Surrogate-model predictions

α-quartz silica, fluorine-on-oxygen substitution next to interstitial oxygen
functional: estimated HSE06 hybrid DFT
remark: shallow levels aren't counted
(+/0) level relative to the valence band maximum: 1.49 eV

3C-SiC in F-43m, Be on Si's site next to interstitial F
functional: estimated HSE06 hybrid DFT
remark: shallow levels aren't counted
(0/-) level relative to the valence band maximum: 1.4 eV

silicon, manganese in an interstitial position next to nickel in an interstitial position
functional: surrogate HSE06 hybrid DFT
remark: shallow levels aren't counted
(2+/+) level relative to the valence band maximum: 0.3 eV

disilicon dinitride oxide in Cmc2₁, manganese-on-silicon substitution next to a nitrogen-on-oxygen antisite defect
functional: estimated HSE06 hybrid DFT
remark: shallow levels aren't counted
(+/0) level relative to the valence band maximum: 0.73 eV

diamond (carbon), substitutional sulfur atom next to cobalt in an interstitial position
functional: estimated HSE06 hybrid DFT
remark: shallow levels aren't counted
(+/0) level relative to the valence band maximum: 3.29 eV

IGZO in P2/m, nitrogen-on-oxygen substitution next to a selenium-on-oxygen substitution, an ordered alloy
functional: estimated HSE06 hybrid DFT
remark: shallow levels aren't counted
(5+/4+) level relative to the valence band maximum: 0.48 eV

monoclinic HfO2 in P21/c, Nb on Hf's site next to Ta on Hf's site
functional: ML-predicted HSE06 hybrid DFT
remark: shallow levels aren't counted
(0/-) level relative to the valence band maximum: 4.75 eV

gallium arsenide, chlorine-on-arsenic substitution next to a silicon-on-arsenic substitution
functional: estimated HSE06 hybrid DFT
remark: shallow levels aren't counted
(+/-) level relative to the valence band maximum: 1.21 eV

monoclinic zirconia, titanium-on-zirconium substitution next to a titanium-on-zirconium substitution
functional: ML-predicted HSE06 hybrid DFT
remark: shallow levels aren't counted
(2+/+) level relative to the valence band maximum: 0.25 eV

wurtzite GaN in P63mc, As on N's site next to Ti on Ga's site
functional: ML-estimated HSE06 hybrid DFT
remark: shallow levels aren't counted
(+/0) level relative to the valence band maximum: 2.75 eV

cubic scandium oxide in Ia3̄, aluminum-on-scandium substitution next to a molybdenum-on-scandium substitution
functional: ML-HSE06 hybrid DFT
remark: shallow levels aren't counted
(+/0) level relative to the valence band maximum: 4.3 eV

indium phosphide, aluminum-on-indium substitution next to manganese in an interstitial position
functional: ML-predicted HSE06 hybrid DFT
remark: shallow levels aren't counted
(+/0) level relative to the valence band maximum: 1.03 eV

aluminum arsenide, niobium-on-aluminum substitution next to interstitial aluminum
functional: estimated HSE06 hybrid DFT
remark: shallow levels aren't counted
(2+/+) level relative to the valence band maximum: 0.94 eV

rutile SnO2 in P42/mnm, In on Sn's site next to Re on Sn's site
functional: estimated HSE06 hybrid DFT
remark: shallow levels aren't counted
(2+/+) level relative to the valence band maximum: 2.08 eV

sapphire (alumina), indium-on-aluminum substitution next to nickel in an interstitial position
functional: ML-predicted HSE06 hybrid DFT
remark: shallow levels aren't counted
(3+/2+) level relative to the valence band maximum: 0.81 eV

gallium phosphide, carbon in an interstitial position next to fluorine in an interstitial position
functional: ML-estimated HSE06 hybrid DFT
remark: shallow levels aren't counted
(0/-) level relative to the valence band maximum: 1.08 eV